Estimated by a model fitted to DFT

ML-r2SCAN run on YOF in R-3m, Ti migration by the interstitial mechanism, rhombohedral, charge +2 finished: migration barrier = 1.74 eV
ML-estimated r2SCAN run on Sc2O3 in Ia-3, migration of the iron interstitial, bixbyite, +2 charge state finished: migration barrier = 1.5 eV
ML-estimated r2SCAN run on ordered In0.5Ga0.5As in P-4m2, migration of the platinum interstitial, ordered zinc-blende, neutral finished: migration barrier = 0.52 eV
ML-estimated HSE06 run on GaAs in F-43m, vanadium migration by the interstitial mechanism, zinc-blende, charge +1 finished: migration barrier = 0.98 eV
ML-HSE06 run on AlAs, migration of the tungsten interstitial, neutral finished: migration barrier = 1.66 eV
ML-r2SCAN run on TiO2 in I41/amd, Re migration by the vacancy mechanism, anatase, on Ti's site, paired with a vacancy of Ti, charge -1 finished: migration barrier = 2.79 eV
estimated r2SCAN run on ZrSiO4 in I41/amd, N migration by the interstitial mechanism, zircon-type, charge -1 finished: migration barrier = 1.29 eV
ML-r2SCAN run on ZrO2 in P42/nmc, vacancy-assisted diffusion of substitutional sulfur on oxygen sites, tetragonal, -2 charge state finished: migration barrier = 3.07 eV
estimated r2SCAN run on Al2O3 in R-3c, vacancy-assisted diffusion of substitutional tungsten on aluminum sites, corundum, -2 charge state finished: migration barrier = 2.84 eV
ML-r2SCAN run on ZnTe, migration of the gold interstitial, +1 charge state finished: migration barrier = 0.37 eV
surrogate HSE06 run on GaSb in F-43m, F migration by the interstitial mechanism, zinc-blende, charge -1 finished: migration barrier = 0.89 eV
ML-predicted r2SCAN run on InP, vacancy-assisted diffusion of substitutional carbon on phosphorus sites, neutral finished: migration barrier = 2.31 eV
ML-estimated r2SCAN run on Co in P63/mmc, migration of the nitrogen interstitial, hcp finished: migration barrier = 1.2 eV
ML-predicted r2SCAN run on CdTe, vacancy-assisted diffusion of substitutional calcium on cadmium sites, -2 charge state finished: migration barrier = 1.25 eV
surrogate HSE06 run on GaP, migration of the boron interstitial, neutral finished: migration barrier = 0.95 eV
estimated HSE06 run on WSe2 in P63/mmc, migration of the chromium interstitial, bulk 2H, neutral finished: migration barrier = 1.18 eV
ML-estimated r2SCAN run on Y2O3 in Ia-3, Hf migration by the interstitial mechanism, bixbyite, charge +4 finished: migration barrier = 2.05 eV
estimated r2SCAN run on Si2N2O in Cmc21, migration of the niobium interstitial, orthorhombic, +2 charge state finished: migration barrier = 0.97 eV
surrogate r2SCAN run on LaAlO3 in R-3c, Cr migration by the interstitial mechanism, rhombohedral, charge +3 finished: migration barrier = 2.13 eV
surrogate HSE06 run on In2O3 in Ia-3, vacancy-assisted diffusion of substitutional iron on indium sites, bixbyite, +2 charge state finished: migration barrier = 2.57 eV
surrogate r2SCAN run on GeO2 in P42/mnm, vacancy-assisted diffusion of substitutional iron on germanium sites, rutile, -4 charge state finished: migration barrier = 2.65 eV
surrogate r2SCAN run on HfZrO4 in Pc, Cr migration by the interstitial mechanism, ordered ferroelectric, charge +4 finished: migration barrier = 2.32 eV
surrogate r2SCAN run on BeO in P63mc, Ta migration by the interstitial mechanism, wurtzite, charge 0 finished: migration barrier = 1.85 eV
ML-r2SCAN run on SiC in F-43m, migration of the indium interstitial, 3C, +3 charge state finished: migration barrier = 3.46 eV
ML-r2SCAN run on Rh, vacancy-assisted diffusion of substitutional bismuth on rhodium sites finished: migration barrier = 2.06 eV
ML-predicted r2SCAN run on C in Fd-3m, Ti migration by the vacancy mechanism, diamond-cubic, on C's site, paired with a vacancy of C, charge -2 finished: migration barrier = 7.71 eV
ML-r2SCAN run on TiSrO3 in I4/mcm, migration of the fluorine interstitial, tetragonal, +1 charge state finished: migration barrier = 1.74 eV
estimated r2SCAN run on ordered Si0.5Ge0.5 in F-43m, migration of the bismuth interstitial, ordered zinc-blende, neutral finished: migration barrier = 1.44 eV
ML-estimated r2SCAN run on ZnO, vacancy-assisted diffusion of substitutional niobium on zinc sites, +1 charge state finished: migration barrier = 1.77 eV
estimated r2SCAN run on SnO in P4/nmm, migration of the iron interstitial, tetragonal, +2 charge state finished: migration barrier = 0.66 eV
ML-r2SCAN run on GaN in P63mc, W migration by the interstitial mechanism, wurtzite, charge +1 finished: migration barrier = 1.15 eV
ML-predicted HSE06 run on ZnS in F-43m, migration of the lithium interstitial, zinc-blende, +1 charge state finished: migration barrier = 0.58 eV